CaMg3Si2 in C2/m | ML-r2SCAN meta-GGA | plasma energy ħω_p: 2.56 eV
HfSi in Cmcm, Si and Hf on each other's sites, charge: 0 | ML-r2SCAN meta-GGA | formation energy of a pair of neighbouring anti-site defects: 5.97 eV
crystalline TaVC2 on top of ZrO2 | ML-r2SCAN meta-GGA (remark: a learned potential made the glass) | unrelaxed interfacial separation energy per unit area: 1.78 J/m^2
Zn0.4375Mg0.5625S0.25Se0.75–In0.375Al0.625P heterointerface on Si0.25Ge0.75(110) | ML-HSE06 + SOC (remark: this method failed a lab check) | CBO (In0.375Al0.625P − Zn0.4375Mg0.5625S0.25Se0.75): -0.14 eV
low-temperature Li3AsO4, Va(Li) defect | ML-HSE06 hybrid DFT (remark: further charges may be stable) | (0/-) level relative to the valence band maximum: 1.13 eV
tetragonal Au1 Ni1 Pt2 in P4/mmm | ML-r2SCAN meta-GGA | enthalpy of formation: -0.04 eV/atom
trigonal SiO2(10-10) with a Pd2Si(10-10) overlayer | ML-r²SCAN+rVV10 (remark: this method failed a lab check) | work of interfacial separation: 2.40 J/m^2
NbB(010) covered by CuZn(110) | ML-r²SCAN+rVV10 (remark: this method failed a lab check) | work of separation (WoS): 3.64 J/m^2
glassy S0.78As0.14Ge0.08 | an ML model of a learned potential | volumetric mass density: 2.41 g/cm^3
triclinic Si4H18C6N2O3 in P-1, (001)-oriented surface, from the bulk band edges | ML-r²SCAN+rVV10 | IP: 5.56 eV
monoclinic Sb1 Sc1 Se3 in C2/c | ML-HSE06 hybrid DFT | predicted VBM–CBM gap: 1.53 eV
Ti7C6Te in P63/mmc, (0001) surface | ML-r²SCAN+D4 | work function Φ: 4.72 eV
Zr2PNO5F6 in I41md, (100) surface | ML-r2SCAN meta-GGA | IP: 8.38 eV
orthorhombic Ba4 Dy1 O12 Ru3 in Amm2 | ML-r2SCAN meta-GGA | enthalpy of formation: -2.39 eV/atom
hexagonal N3 Y1 Zn3 in P6_3/mmc, Zr(Y) defect | ML-HSE06 hybrid DFT (remark: further charges may be stable) | (+/0) level relative to the valence band maximum: 1.84 eV
Pd with S in solid solution (600 K) | ML-r2SCAN meta-GGA | Gibbs energy of GB segregation: -1.08 eV
Mo(100)–1L PbI2 interface | ML-r²SCAN+rVV10 with HSE06 band edges (remark: this method failed a lab check) | Ec − EF at the interface: 1.17 eV
BeTe(110) covered by YbHg(100) | ML-r²SCAN+rVV10 with HSE06 band edges (remark: this method failed a lab check) | Ec − EF at the interface: 1.03 eV
cubic Ru3 Si7 in Im-3m | ML-r2SCAN meta-GGA | orientation-averaged linear expansion coefficient α(300 K): 6.9 10⁻⁶/K
monoclinic Ag2 S3 Se1 Si1 Zn1 in Cm, temperature: 300 | ML-r²SCAN+rVV10 | isotropic average of the lattice thermal conductivity tensor at 300 K without isotopic disorder (phonon Boltzmann equation, r2SCAN meta-GGA): 0.82 W/m-K
amorphous SiO2/HfO2 with an oxide layer of 75% Ti and 25% Eu | ML-r2SCAN meta-GGA (remark: a learned potential made the glass; this method failed a lab check; the HfO2 is largely crystalline) | Vth change: -0.143 V
glassy As0.46Ge0.31Se0.23 | ML-r²SCAN+rVV10 (remark: a learned potential made the glass) | volumetric mass density: 4.80 g/cm^3
BaSi2O5(100) covered by PtSi(101) | ML-r²SCAN+rVV10 with HSE06 band edges (remark: this method failed a lab check) | Ec − EF at the interface: 3.69 eV
PdPtMg in P213 | ML-HSE06 hybrid DFT | predicted VBM–CBM gap: 0.00 eV
glassy Se0.59Si0.3Sb0.11 | an ML model of a learned potential | volumetric mass density: 3.49 g/cm^3
Sn(100) on TiAl-ended Ti3AlC(111) (antiperovskite structure) | ML-r²SCAN+rVV10 (remark: this method failed a lab check) | work of separation (WoS): 2.80 J/m^2
trigonal Ir1 S6 Ta3 in P-31c, Ir–Ta exchange defect, charge: 0 | ML-r2SCAN meta-GGA | formation energy of a pair of neighbouring anti-site defects: 2.66 eV
glassy Ga0.89Si0.11Ox | ML-r²SCAN+rVV10 (remark: a learned potential made the glass) | volumetric mass density: 4.84 g/cm^3
monoclinic Ca2 Ir1 Si2 in C2/m, neutral Va(Si) defect, silicon-rich environment | ML-r2SCAN meta-GGA | defect formation energy: 2.47 eV
InAs(110) contacted by VPt2 | ML-r²SCAN with HSE06 band edges (remark: this method failed a lab check) | Ec − EF at the interface: -0.41 eV
Mg3Zn3Ir10 in R-3m, (01-15) surface | ML-r2SCAN meta-GGA | surface formation energy: 1.85 J/m^2
LiAg4F5 in I4 | ML-r2SCAN meta-GGA | electron effective mass m*: 0.55 m_e